Estimates from a network trained on simulations for materials that may not exist (not first-principles results)

bilayer Zr5P2S4
functional: ML-r²SCAN+rVV10
remark: this method failed a lab check
work of adhesion (W$_{ad}$): 0.374 J/m2

bilayer NiSO3
functional: ML-r²SCAN+rVV10
remark: this method failed a lab check
work of adhesion (W$_{ad}$): 0.326 J/m2

bilayer ScCu2S4
functional: ML-r²SCAN+rVV10
remark: this method failed a lab check
work of adhesion (W$_{ad}$): 0.381 J/m2

bilayer Au$_2$Ga$_4$S$_3$Cl$_2$
functional: ML-r²SCAN+rVV10
remark: this method failed a lab check
work of adhesion (W$_{ad}$): 0.288 J/m2

bilayer NiGaS$_3$
functional: ML-r²SCAN+rVV10
remark: this method failed a lab check
work of adhesion (W$_{ad}$): 0.335 J/m2

bilayer NbMnTe$_3$
functional: ML-r²SCAN+rVV10
remark: this method failed a lab check
work of adhesion (W$_{ad}$): 0.341 J/m2

bilayer La$_2$CuS$_4$
functional: ML-r²SCAN+rVV10
remark: this method failed a lab check
work of adhesion (W$_{ad}$): 0.366 J/m2

bilayer ScIr2
functional: ML-r²SCAN+rVV10
remark: this method failed a lab check
work of adhesion (W$_{ad}$): 0.399 J/m2

bilayer ThTe2
functional: ML-r²SCAN+rVV10
remark: this method failed a lab check
work of adhesion (W$_{ad}$): 0.255 J/m2

bilayer YNBr
functional: ML-r²SCAN+rVV10
remark: this method failed a lab check
work of adhesion (W$_{ad}$): 0.234 J/m2

bilayer Ta$_3$SeI$_7$
functional: ML-r²SCAN+rVV10
remark: this method failed a lab check
work of adhesion (W$_{ad}$): 0.264 J/m2

bilayer BaCNbSBr(H2O)
functional: ML-r²SCAN+rVV10
remark: this method failed a lab check
work of adhesion (W$_{ad}$): 0.388 J/m2

bilayer Zr$_5$P$_2$I$_4$
functional: ML-r²SCAN+rVV10
remark: this method failed a lab check
work of adhesion (W$_{ad}$): 0.316 J/m2

bilayer Cu2WS4
functional: ML-r²SCAN+rVV10
remark: this method failed a lab check
work of adhesion (W$_{ad}$): 0.274 J/m2

bilayer CuTeBr
functional: ML-r²SCAN+rVV10
remark: this method failed a lab check
work of adhesion (W$_{ad}$): 0.318 J/m2

bilayer CdAlI$_4$
functional: ML-r²SCAN+rVV10
remark: this method failed a lab check
work of adhesion (W$_{ad}$): 0.177 J/m2

bilayer TaPtTe$_5$
functional: ML-r²SCAN+rVV10
remark: this method failed a lab check
work of adhesion (W$_{ad}$): 0.348 J/m2

bilayer SbTe$_2$
functional: ML-r²SCAN+rVV10
remark: this method failed a lab check
work of adhesion (W$_{ad}$): 0.362 J/m2

bilayer AlBr$_3$
functional: ML-r²SCAN+rVV10
remark: this method failed a lab check
work of adhesion (W$_{ad}$): 0.166 J/m2

bilayer Bi$_2$Te$_2$S
functional: ML-r²SCAN+rVV10
remark: this method failed a lab check
work of adhesion (W$_{ad}$): 0.289 J/m2

bilayer TiCl$_2$
functional: ML-r²SCAN+rVV10
remark: this method failed a lab check
work of adhesion (W$_{ad}$): 0.198 J/m2

bilayer TaOBr$_2$
functional: ML-r²SCAN+rVV10
remark: this method failed a lab check
work of adhesion (W$_{ad}$): 0.234 J/m2

bilayer CoI$_2$
functional: ML-r²SCAN+rVV10
remark: this method failed a lab check
work of adhesion (W$_{ad}$): 0.217 J/m2

bilayer WAu$_2$Te$_4$
functional: ML-r²SCAN+rVV10
remark: this method failed a lab check
work of adhesion (W$_{ad}$): 0.342 J/m2